# Learned estimates of DFT results for real and hypothetical materials (not calculations)

1. BaₓPb₁₋ₓSnO₃ (x = 0.5)–BaₓCa₁₋ₓHfO₃ (x = 0.5) heterointerface grown on PbZrO₃(001): an ML model of a dielectric-dependent hybrid + spin-orbit coupling (remark: this method failed a lab check) valence band offset (Ba₀.₅Pb₀.₅SnO₃ relative to Ba₀.₅Ca₀.₅HfO₃) 0.40 eV
2. amorphous Bi98Cu2 oxide: ML-r2SCAN+rVV10 (remark: a learned potential made the glass) density (d) 8.30 g/cm^3